Task: estimate the ML-r2SCAN+rVV10 with HSE06 band edges result for HgI2(001) with a tetragonal GeO2(101) overlayer.
Answer: valence offset (film less substrate) -2.19 eV

Task: estimate the ML-r2SCAN+rVV10 with HSE06 band edges result for As2Se3(010) with a CuInS2(101) overlayer.
Answer: valence offset (film less substrate) 0.29 eV

Task: estimate the ML-r2SCAN+rVV10 with HSE06 band edges result for BaS3(100) with a BiSe2(100) overlayer.
Answer: valence offset (film less substrate) 0.59 eV

Q: What does ML-r2SCAN+rVV10 with HSE06 band edges give for CuGaSe2(110) with a KErS2(10-14) overlayer (remark: 4f levels left out)?
A: The valence offset (film less substrate) is -1.16 eV.

Task: estimate the ML-r2SCAN+rVV10 with HSE06 band edges result for AgCoO2(0001) with a PdS2(001) overlayer.
Answer: valence offset (film less substrate) 0.69 eV

Task: estimate the ML-r2SCAN+rVV10 with HSE06 band edges result for ZnSe(100) with a CuRhO2(01-12) overlayer, fit 2.
Answer: valence offset (film less substrate) -0.13 eV

Task: estimate the ML-r2SCAN+rVV10 with HSE06 band edges result for Fm-3m CeO2(111) on Fm-3m GeTe(111).
Answer: valence offset (film less substrate) -3.08 eV

Q: What does ML-r2SCAN+rVV10 with HSE06 band edges give for Pnma YScO3(001) on P-4m2 CdZnTe2(100) [zincblende (110)]?
A: The valence offset (film less substrate) is -2.09 eV.

Task: estimate the ML-r2SCAN+rVV10 with HSE06 band edges result for orthorhombic CaSnO3(010) with a MgSb2O6(100) overlayer.
Answer: valence offset (film less substrate) -0.13 eV

Task: estimate the ML-r2SCAN+rVV10 with HSE06 band edges result for SnSe2(0001) with a Ba2OTe(001) overlayer.
Answer: valence offset (film less substrate) 0.90 eV

Q: What does ML-r2SCAN+rVV10 with HSE06 band edges give for FeSe2(101) with a cubic GaN(110) overlayer?
A: The valence offset (film less substrate) is -0.98 eV.

Q: What does ML-r2SCAN+rVV10 with HSE06 band edges give for Zr3GeO8(001) with a Cs2SnCl6(100) overlayer?
A: The valence offset (film less substrate) is 0.95 eV.

Q: What does ML-r2SCAN+rVV10 with HSE06 band edges give for P21 Te2O5(10-1) on I4/mmm La2O2Te(101)?
A: The valence offset (film less substrate) is -2.57 eV.

Task: estimate the ML-r2SCAN+rVV10 with HSE06 band edges result for Y6WO12(10-11) with a GaSb(110) overlayer, fit 3.
Answer: valence offset (film less substrate) 3.52 eV

Task: estimate the ML-r2SCAN+rVV10 with HSE06 band edges result for XeF2(101) with a Si(100) overlayer.
Answer: valence offset (film less substrate) 1.81 eV

Q: What does ML-r2SCAN+rVV10 with HSE06 band edges give for PrNbO4(010) with a RbIO3(11-20) overlayer (remark: 4f levels left out)?
A: The valence offset (film less substrate) is 0.43 eV.

Task: estimate the ML-r2SCAN+rVV10 with HSE06 band edges result for GeS(001) with a BaTiSi3O9(0001) overlayer.
Answer: valence offset (film less substrate) -3.02 eV

Q: What does ML-r2SCAN+rVV10 with HSE06 band edges give for IrP3(100) with a PrOI(001) overlayer (remark: 4f levels left out)?
A: The valence offset (film less substrate) is -1.88 eV.

Task: estimate the ML-r2SCAN+rVV10 with HSE06 band edges result for MgSiAs2(001) with a CaCd2Sb2(10-11) overlayer.
Answer: valence offset (film less substrate) 0.74 eV

Task: estimate the ML-r2SCAN+rVV10 with HSE06 band edges result for MgSe(100) with a BaO2(001) overlayer.
Answer: valence offset (film less substrate) -1.28 eV

Q: What does ML-r2SCAN+rVV10 with HSE06 band edges give for GeSe(100) with a LiF(100) overlayer?
A: The valence offset (film less substrate) is -4.66 eV.

Task: estimate the ML-r2SCAN+rVV10 with HSE06 band edges result for Zn2SnO4(100) [spinel (110)] with a monoclinic Al2O3(100) overlayer.
Answer: valence offset (film less substrate) -0.51 eV

Task: estimate the ML-r2SCAN+rVV10 with HSE06 band edges result for hexagonal CuI(10-10) with a SnO2(110) overlayer.
Answer: valence offset (film less substrate) -2.73 eV

Q: What does ML-r2SCAN+rVV10 with HSE06 band edges give for Ag2O3(110) with a PbTe(110) overlayer?
A: The valence offset (film less substrate) is 1.51 eV.